Estimated by a model fitted to DFT

When a Cu (001)/Ta2C (0001) stack is calculated with ML-predicted r2SCAN+rVV10 (remark: this method has passed no lab check, and failed one on pairs that react), the ideal work of separation (W_sep) is 4.74 J/m^2.

When P42/nmc Nb4O5(201) on Ccce AuSn4(001) is calculated with ML-predicted r2SCAN+rVV10, the separation work is 1.15 J/m^2.